Estimates, from a fitted model

compound | ML-estimated C_33 [GPa]
BSbO₄ is 200
Al5NaO8 is 220
As₆Se is 54
PrVSe₄ is 80
MoCl₄ (molybdenum(IV) chloride) is 33
Sr₂CoSi₃ is 90
Ba₂Mg(AlS₂)₆ is 77
NbVSnN is 280